# ML estimates for possibly hypothetical materials (not first-principles results)

When triclinic rhodium molybdenum selenide RhMo₇Se₁₆ (space group P1, triclinic) is calculated with ML-r2SCAN+rVV10 (remark: without LO-TO splitting), the top zone-centre optical mode is 345 cm⁻¹.

We ran ML-r2SCANh on trigonal strontium cadmium aluminum oxide SrCdAl₄O₈ (space group P3̄1m, trigonal) (remark: without LO-TO splitting) and found that its top zone-centre optical mode is 946 cm⁻¹.

When orthorhombic manganese iron germanide Mn₃FeGe₂ (space group Pmm2, orthorhombic) is calculated with ML-r2SCAN (remark: without LO-TO splitting), the top zone-centre optical mode is 277 cm⁻¹.

We ran ML-r2SCAN on tetragonal cadmium beryllium sulfide Cd₄BeS₅ (space group I4̄, tetragonal) (remark: without LO-TO splitting) and found that its top zone-centre optical mode is 473 cm⁻¹.

We ran ML-r2SCAN on trigonal potassium lithium zinc telluride KLiZnTe₂ (space group P3m1, trigonal) (remark: without LO-TO splitting) and found that its top zone-centre optical mode is 337 cm⁻¹.

We ran ML-r2SCAN on KRb2CuO2 (space group Ima2) (remark: without LO-TO splitting) and found that its top zone-centre optical mode is 597 cm⁻¹.

We ran ML-r2SCAN on monoclinic lithium holmium bismuth oxide Li₈Ho₂Bi₄O₁₃ (space group C2, monoclinic) (remark: without LO-TO splitting) and found that its top zone-centre optical mode is 655 cm⁻¹.

When rhombohedral ZnSi₈Ni₃O₂₀ (space group R3̄, rhombohedral) is calculated with ML-r2SCAN (remark: without LO-TO splitting), the top zone-centre optical mode is 1063 cm⁻¹.